ML-r2SCAN meta-GGA predicts that amorphous Al52Zn38Si10 oxide (remark: a learned potential made the glass) has an ε(0) of 9.2.